Estimates, from a fitted model

For each compound: ML-estimated Debye temperature [K]; ML-estimated shear modulus [gigapascals]; ML-estimated thermal conductivity [W/(m K)]; ML-estimated bulk modulus [GPa]; ML-estimated melting point [kelvin]
Ta<sub>0.2</sub>Mo<sub>0.8</sub>B<sub>2</sub> 709 190 44.1 285 2571
NbTi2In 309 49 18.4 122 1728
Gd<sub>3</sub>Si<sub>2</sub> (P4/mbm, no. 127) 270 43 2.29 65 1850
Nb3Pd (Pm-3n) 319 74 9.9 208 1881
Ir<sub>3</sub>Ge (Pm-3n, no. 223) 272 100 6.5 302 1793
Sm<sub>3</sub>GaC 292 49 2.01 74 1579
SmMg₂B₉ 813 120 24.1 157 2325
FeCo2C2 495 90 15.5 226 1330